Estimated by a model fitted to DFT

When YSi2(10-10) [P6/mmm] on TiSi2(010) [Cmcm] is calculated with ML-r²SCAN+rVV10, the interface separation energy is 2.59 J m-2.
We ran ML-r²SCAN+rVV10 on the interface between K(110) and polar orthorhombic hafnia-type ZrO2(110) (remark: this method failed a lab check: a work of adhesion's change between two substrates) and found that its work of interfacial separation per unit area is 0.61 J m-2.
When W(110) [Im-3m] on KHgF3(110) [Pm-3m] is calculated with ML-r²SCAN+rVV10 (remark: this method failed a lab check: work of separation), the interface separation energy is 2.8 J m-2.
When Ti2AlC(0001) [P63/mmc] on ScRh3(110) [Pm-3m] is calculated with ML-r²SCAN+rVV10, the interface separation energy is 5.28 J m-2.
When LiNbO2(0001) [P63/mmc] on Cr2O3(0001) [R-3c] is calculated with ML-r²SCAN+rVV10, the interface separation energy is 2.31 J m-2.
We ran ML-r²SCAN+rVV10 on Mo3B2(110) [P4/mbm] on ThOTe(001) [P4/nmm] (remark: this method failed a lab check: work of separation) and found that its interface separation energy is 1.43 J m-2.
When Cu2CdGeTe4(110) [I-42m] on CsS(101) [Immm] is calculated with ML-r²SCAN+rVV10, the interface separation energy is 0.57 J m-2.
We ran ML-r²SCAN+rVV10 on Mo2GaC(0001) [P63/mmc] on Cu2WS4(001) [I-42m] (remark: this method failed a lab check: work of separation) and found that its interface separation energy is 2.18 J m-2.